α-Al, single gold impurity atom
functional: ML-r2SCAN
solution enthalpy referenced to the pure solute element: -0.5 eV

orthorhombic Cu2HgSiS4(110)/rhombohedral NaInSe2(10-11) interface, fit 2
functional: ML-r²SCAN+rVV10 with HSE06 band edges
valence-band offset (film minus the substrate): 0.5 eV

PbZr0.25Ti0.75O3/La0.5Bi0.5LuO3, strained to LaSc0.25In0.75O3 (001)
functional: an ML model of a dielectric-dependent hybrid+SOC
remark: this method failed a lab check
valence-band offset (first layer minus the second layer): 0.0 eV

TaTi3V2Fe3Ir3 [F-43m, No. 216]
functional: ML-r²SCAN, quasi-harmonic to first order
r2SCAN-calculated average linear thermal expansivity at T = 300 K: 7 10⁻⁶/K

Ga in Ag at 400 K
functional: ML-r2SCAN
grain boundary segregation free energy: -0.2 eV

MgIn2SiAs4 [I-42m, No. 121], (103) slab
functional: ML-r²SCAN+rVV10
γ_surf: 0.9 J m⁻²

In0.1875Al0.8125As0.1875Sb0.8125/In0.9375Al0.0625As, strained to GaSb (110)
functional: ML-HSE06+SOC
remark: this method failed a lab check
conduction-band offset (second layer minus the first layer): -1.3 eV

glassy (HfO2)0.964(Sc2O3)0.036
functional: ML-r2SCAN
remark: a learned potential made the glass
static dielectric constant: 19